Estimates, from a fitted model

Table. ML-estimated bulk modulus [gigapascals].
CdTe2Ge is 34.9
Cu2NiAsO6 is 73
EuAu0.6Te0.4P is 55
Sb2IrSe3S2 is 41.1
Pr3CsO6 (praseodymium cesium oxide) is 95
CaYbSi4N7 is 181
iodine trifluoride (IF3) is 13.5
Sr2NiO2K2Se2 is 39.8
NaBi(SiO3)2 is 63
La0.4Ce0.6Si3 (lanthanum cerium silicide) is 90
Mn0.22Cu0.78O (manganese copper oxide) is 127
Ni1.15Fe1.85O4 is 183
Ti6Pt4AlSi (titanium platinum aluminum silicide) is 190
Ho2Fe2O5 is 141
Ti2Co2SiI2Cl2 is 28.9
NaCr(GeSe3)2 (space group C2/c) is 30.6
Co2.62Zn0.38I2O8 is 58
Tm2Co1.9Ru0.1Al is 103
Ni2AsW3 is 283
Fe-Pb compound Fe3Pb7 is 56
Fe1.4Mg0.6SiO4 is 136
TiSbS is 88
Li0.75Mn0.2Cu0.8O2 (lithium manganese copper oxide) is 75
Rb9Ni2O7 (rubidium nickel oxide) is 31.9